Q: What does ML-r2SCAN give for Dy2CdGe2 (P4/mbm)?
A: The bulk modulus is 82 GPa.

Task: estimate the ML-r2SCAN result for Mg2S2Cl3 (P-1).
Answer: shear modulus 8.3 GPa

Q: What does ML-r2SCAN give for ZnTiTeO6(0001) (P-31c)?
A: The ionization energy is 7.90 eV.

Task: estimate the ML-r2SCAN result for IrPt2H (Immm).
Answer: bulk modulus 271 GPa

Task: estimate the ML-r²SCAN+rVV10 result for amorphous Sn0.54P0.36In0.1O2.13 (remark: a learned potential made the glass).
Answer: Young's modulus 83 GPa

Q: What does ML-r²SCAN+rVV10 give for the Ru(11-20)–monolayer h-BN interface?
A: The unrelaxed work of separation is 1.19 J/m².

Q: What does ML-HSE06 give for NaBaVF6 (P4_2nm)?
A: The hole mass is 34 m_e.

Task: estimate the ML-r2SCAN result for one phosphorus and one europium atom with their lattice sites swapped in CsEuV2P2O12 (Immm) (charge: 0).
Answer: energy to exchange two nearby atoms 4.32 eV

Task: estimate the ML-r²SCAN+rVV10 result for PbBi2S4 (2L) (remark: this method failed a lab check).
Answer: work of separation 0.280 J/m²

Task: estimate the ML-r2SCAN result for ScCd4SbTeS6(001) (P1).
Answer: ionization energy 5.83 eV

Q: What does ML-r2SCAN give for the (001) surface of Ca3MgHf2O8 (P21/c)?
A: The ionization energy is 5.23 eV.

Task: estimate the ML-r²SCAN+rVV10 result for amorphous Sb0.37Se0.32Ge0.17Te0.14 (remark: a learned potential made the glass).
Answer: density 5.42 g/cm³

Task: estimate the ML-r²SCAN with hybrid band edges result for amorphous Tm0.9Si0.1O0.94N0.4 on monolayer WS2 (remark: a learned potential made the glass; this method failed a lab check; 4f levels left out).
Answer: electron barrier 2.48 eV

Task: estimate the ML-HSE06 result for GdLaFe2O6 (Pmc21).
Answer: estimated band gap 3.70 eV

Q: What does ML-DD-RSH-CAM give for N replacing Si in silicon(IV) sulfide (P2_1/c) (remark: further charges may be stable)?
A: The transition level above valence band (+1/0) is 1.73 eV.

Q: What does ML-DD-RSH-CAM give for Nb replacing Hf in MgHfN2 (I4_1/amd) (remark: further charges may be stable)?
A: The transition level above valence band (+1/0) is 1.80 eV.

Task: estimate the ML-HSE06 result for antisite Se on the P sublattice in CuIn3P2Se2 (P-4m2) (remark: further charges may be stable).
Answer: transition level above valence band (+1/0) 0.85 eV

Q: What does ML-r²SCAN+rVV10 with HSE06 band edges give for Hf(0001) on A-type sesquioxide-structured La2O3(0001)?
A: The electron barrier is 0.98 eV.

Q: What does ML-r²SCAN+rVV10 give for amorphous Al0.73Ti0.27O1.64 (remark: a learned potential made the glass)?
A: The formation energy is -3.25 eV/atom.

Task: estimate the ML-r²SCAN+rVV10 result for amorphous Se0.49Ga0.37As0.07Ge0.07 (remark: a learned potential made the glass).
Answer: formation energy -0.47 eV/atom

Task: estimate the ML-r²SCAN+rVV10 result for the PdTe2–monolayer ZrS3 interface.
Answer: unrelaxed work of separation 0.29 J/m²

Q: What does ML-r2SCAN give for a (100) slab of Cu2MoO4(O2) (P2/c)?
A: The surface energy is 0.31 J/m².

Task: estimate the ML-r²SCAN+D3 result for amorphous As19Si7Se42Te32 (remark: a learned potential made the glass).
Answer: estimated gap without tail states 1.34 eV

Q: What does ML-r²SCAN, quasi-harmonic to first order give for RuZnAl2 (P2)?
A: The mean linear thermal expansion at 300 K by r2SCAN is 9.2 10⁻⁶/K.

Task: estimate the ML-r²SCAN+U result for Ni3Fe14O24 (Imm2).
Answer: bulk modulus 181 GPa

Q: What does ML-r²SCAN+rVV10 with HSE06 band edges give for C2/m Hf2Te(001) on top of R-3c TeO3(0001) (remark: this method failed a lab check)?
A: The electron barrier is -0.25 eV.

Q: What does ML-r²SCAN+rVV10 give for Cs4Zn2SnGeSe8 (Cc) (temperature: 300)?
A: The mean lattice thermal conductivity with one isotope of each element at 300 K by the Boltzmann equation in r2SCAN is 0.33 W/(m K).

Q: What does ML-r2SCAN give for La2Mg3Ag (Pmm2)?
A: The shear modulus is 18.9 GPa.

Q: What does ML-r2SCAN give for Eu2Pt2Bi (C2/c)?
A: The formation energy is -1.01 eV per atom.

Task: estimate the ML-r²SCAN with HSE06 band edges result for Ag vacancy in BaAg2S2 (I41/amd) (remark: further charges may be stable).
Answer: transition level above valence band (0/-1) 0.42 eV

Q: What does ML-r2SCAN give for AlSiO3(111) (F-43m)?
A: The ionization energy is 5.96 eV.

Q: What does ML-r²SCAN+rVV10 with HSE06 band edges give for the NbC(100)–monolayer WS2 interface (remark: this method failed a lab check)?
A: The electron barrier is 0.23 eV.